Surrogate-model predictions for real and hypothetical materials:

| Compound | Symmetry | System | Theory | Remark | Result |
|---|---|---|---|---|---|
| Be$_{2}$F$_{2}$KLuO$_{3}$ | R32, No. 155 | - | ML-r2SCAN meta-GGA | - | r2SCAN electronic dielectric constant 2.50 |
| SrO$_{2}$(001) on top of Ni$_{2}$B(110) | - | - | ML-r2SCAN+rVV10 | this method failed a lab check | ideal work of separation 3.50 J/m^2 |
| CrMg$_{2}$O$_{5}$ | C2/m, No. 12 | phosphorus replacing chromium (P$_{\mathrm{Cr}}$), in the growth that favours it most | ML-r2SCAN with HSE06 band edges | further charges may be stable | energy of defect formation with the Fermi level at the gap centre 1.19 eV |
| AuCo$_{4}$Ta | F$\bar{4}$3m, No. 216 | - | ML-r2SCAN meta-GGA | - | bulk modulus B 212 GPa |